Learned estimates of DFT results for possibly hypothetical materials (not simulated directly).

[ML-HSE06] Ba2WO2N2 (C2/m), (11-1) surface, from the bulk band edges: VBM depth below vacuum = 3.97 eV
[ML-r2SCAN] AlZn2Rh3 (#123): estimated band-gap energy = 0.00 eV